Crystal & Symmetry & Functional & Result \\
\hline
BaPtF5 & C2/c & ML-hybrid DFT (HSE06) & high-frequency dielectric constant 2.78 \\
BaZn3(NH2)3F5 & #1 & ML-hybrid DFT (HSE06) & high-frequency dielectric constant 2.29 \\
GaScN2 & #194 & ML-DFT (r2SCAN) & r2SCAN high-frequency relative permittivity 7.21 \\
CaZnO(MoO3) & #62 & ML-hybrid DFT (HSE06) & high-frequency dielectric constant 4.69 \\
SrLaCrGeO6 & #216 & ML-hybrid DFT (HSE06) & high-frequency dielectric constant 4.46 \\
Ca3InRhO6 & #167 & ML-DFT (r2SCAN) & high-frequency dielectric constant 4.52 \\
La4Fe4Rh2WO18 & #4 & ML-hybrid DFT (HSE06) & high-frequency dielectric constant 5.64 \\
Mg3Se2S & I-4m2 & ML-DFT (r2SCAN) & r2SCAN high-frequency relative permittivity 4.09 \\